Properties predicted by machine learning for known or invented materials.

With ML-r2SCAN+rVV10 with HSE06 band edges, we obtain for neodymium disulfide (100)/nitrogen(100) [Fd-3m] (remark: 4f levels left out) a valence band offset (NdS2 relative to N) of 2.56 eV. With ML-r2SCAN+rVV10 with HSE06 band edges, we obtain for I4/mmm Sr4P2O(001) on Fddd Sc2S3(001) a valence band offset (Sr4P2O relative to Sc2S3) of 1.02 eV. With ML-r2SCAN+rVV10 with HSE06 band edges, we obtain for RbSmSe2(0001)/tin dioxide (110), fit 2 (remark: 4f levels left out) a valence band offset (RbSmSe2 relative to SnO2) of 3.29 eV. Calculations on tungsten disulfide (0001)/zinc telluride (111)A, fit 3 with ML-r2SCAN+rVV10 with HSE06 band edges yield a valence band offset (WS2 relative to ZnTe) of -0.79 eV. Calculations on hafnium silicate (100)/CZTS(100) with ML-r2SCAN+rVV10 with HSE06 band edges yield a valence band offset (HfSiO4 relative to Cu2ZnSnS4) of -3.31 eV. With ML-r2SCAN+rVV10 with HSE06 band edges, we obtain for P-3m1 CaMg2Bi2(0001) on Pnna BiTaO4(100) a valence band offset (CaMg2Bi2 relative to BiTaO4) of 3.95 eV. Calculations on calcium dialuminate (100)/silver aluminate (10-10) with ML-r2SCAN+rVV10 with HSE06 band edges yield a valence band offset (CaAl4O7 relative to AgAlO2) of -0.98 eV. Calculations on trigonal silica(10-10)/barium sulfide (100) with ML-r2SCAN+rVV10 with HSE06 band edges yield a valence band offset (SiO2 relative to BaS) of -2.50 eV. Calculations on ScAlN2(010) [wurtzite (10-10)]/barium stannate (110) with ML-r2SCAN+rVV10 with HSE06 band edges yield a valence band offset (ScAlN2 relative to BaSnO3) of 2.06 eV. Calculations on P4/nmm NdOBr(001) on I-42d ZnSnAs2(110) with ML-r2SCAN+rVV10 with HSE06 band edges (remark: 4f levels left out) yield a valence band offset (NdOBr relative to ZnSnAs2) of -2.64 eV. With ML-r2SCAN+rVV10 with HSE06 band edges, we obtain for strontium hafnate (010)/Ba2ZrO4(001) a valence band offset (SrHfO3 relative to Ba2ZrO4) of -0.14 eV. With ML-r2SCAN+rVV10 with HSE06 band edges, we obtain for InGaAs2(100) [zincblende (110)]/TiPtSn(110) a valence band offset (InGaAs2 relative to TiPtSn) of -0.32 eV. With ML-r2SCAN+rVV10 with HSE06 band edges, we obtain for cubic germanium telluride (110)/indium phosphide (100) a valence band offset (GeTe relative to InP) of 1.01 eV. Calculations on potassium auride oxide (110)/Ba5Ta4O15(0001) with ML-r2SCAN+rVV10 with HSE06 band edges yield a valence band offset (K3AuO relative to Ba5Ta4O15) of 2.50 eV. With ML-r2SCAN+rVV10 with HSE06 band edges, we obtain for tribarium silicate (112)/rhombohedral indium monoselenide (0001) a valence band offset (Ba3SiO5 relative to InSe) of 0.91 eV. With ML-r2SCAN+rVV10 with HSE06 band edges, we obtain for arsenic telluride (201)/rhodium(III) oxide (001) a valence band offset (As2Te3 relative to Rh2O3) of 0.96 eV. Calculations on tin selenide (100) [Pnma]/Bi2GeTe4(0001) with ML-r2SCAN+rVV10 with HSE06 band edges yield a valence band offset (SnSe relative to Bi2GeTe4) of 0.42 eV. With ML-r2SCAN+rVV10 with HSE06 band edges, we obtain for La4O4Se3(010)/calcium zirconate (010) a valence band offset (La4O4Se3 relative to CaZrO3) of 2.00 eV. Calculations on silver aluminum sulfide (101)/gallium(II) sulfide (0001) with ML-r2SCAN+rVV10 with HSE06 band edges yield a valence band offset (AgAlS2 relative to GaS) of -0.09 eV. With ML-r2SCAN+rVV10 with HSE06 band edges, we obtain for P63/mmc BN(0001) on Fdd2 Sr3As4(010) a valence band offset (BN relative to Sr3As4) of -3.35 eV. With ML-r2SCAN+rVV10 with HSE06 band edges, we obtain for tetragonal barium titanate (100)/thorium dioxide (111), fit 3 a valence band offset (BaTiO3 relative to ThO2) of 0.28 eV. Calculations on zinc orthostannate (100) [spinel (110)]/zirconium oxysulfide (110) with ML-r2SCAN+rVV10 with HSE06 band edges yield a valence band offset (Zn2SnO4 relative to ZrOS) of -0.81 eV. Calculations on Ta3I7(110)/CaGa4O7(20-1) with ML-r2SCAN+rVV10 with HSE06 band edges yield a valence band offset (Ta3I7 relative to CaGa4O7) of 1.96 eV. With ML-r2SCAN+rVV10 with HSE06 band edges, we obtain for cubic cadmium selenide (110)/zinc gallium telluride (100) a valence band offset (CdSe relative to ZnGa2Te4) of -0.43 eV. Calculations on Ag2BaGeS4(110)/aluminum arsenide (110) with ML-r2SCAN+rVV10 with HSE06 band edges yield a valence band offset (Ag2BaGeS4 relative to AlAs) of 0.12 eV. With ML-r2SCAN+rVV10 with HSE06 band edges, we obtain for magnesium fluoride (101)/silver aluminum selenide (110) a valence band offset (MgF2 relative to AgAlSe2) of -4.99 eV. With ML-r2SCAN+rVV10 with HSE06 band edges, we obtain for potassium hydride (100)/tantalum oxynitride (100) a valence band offset (KH relative to TaON) of 1.94 eV. With ML-r2SCAN+rVV10 with HSE06 band edges, we obtain for bismuth telluride (0001)/zirconium molybdate (20-1) a valence band offset (Bi2Te3 relative to ZrMo2O8) of 3.50 eV. With ML-r2SCAN+rVV10 with HSE06 band edges, we obtain for magnesium stannide (111)/ferroelectric orthorhombic hafnium oxide (210) a valence band offset (Mg2Sn relative to HfO2) of 4.83 eV. With ML-r2SCAN+rVV10 with HSE06 band edges, we obtain for scandium phosphate (100)/rhombohedral gallium oxide (01-12), fit 2 a valence band offset (ScPO4 relative to Ga2O3) of -0.47 eV. Calculations on sodium chloride (100)/bismuth indate (110) with ML-r2SCAN+rVV10 with HSE06 band edges yield a valence band offset (NaCl relative to BiInO3) of -1.21 eV. With ML-r2SCAN+rVV10 with HSE06 band edges, we obtain for I41/a BaMoO4(101) on P2/c LuNbO4(010) a valence band offset (BaMoO4 relative to LuNbO4) of 0.11 eV.